Predictions of a model fitted to DFT:

ML-DFT-r2SCAN run on V6Mo26PdRu (space group No. 38) finished: plasma energy = 5.02 eV
an ML model of the study of a defect (r²SCAN, against HSE06's band edges) run on Hf7SnO16 (space group No. 1), H_i (remark: further charges may be stable) finished: defect formation energy E_f (E_F at midgap, most favorable chemical potentials) = 0.65 eV
ML-DFT-r2SCAN run on amorphous Ir60Sn21Ge19 oxide (remark: a learned potential made the glass) finished: low-frequency dielectric constant = 13.0
ML-r²SCAN+rVV10 run on Ni(111)–α-In2Se3 monolayer (octahedral In down) interface finished: unrelaxed W_sep = 1.91 J m-2
ML-r²SCAN+rVV10 with HSE06 band edges run on Ra2Sr3Ca10P10 (space group No. 2), Sr_i, in the growth that favours it most (remark: further charges may be stable) finished: midgap formation energy = 0.97 eV
ML-r²SCAN with HSE06 band edges run on YF3 (space group No. 62), V_F, in the growth that favours it most (remark: further charges may be stable) finished: midgap formation energy = -1.40 eV
ML-r²SCAN with HSE06 band edges run on SrVO3 contact on Ga2AsSb(001) (remark: this method failed a lab check) finished: Schottky barrier to the conduction band = 0.20 eV
ML-r²SCAN and r²SCAN+rVV10 run on BaNd2S4 (space group No. 62) finished: electronic part of the relative permittivity (ε_el) = 5.65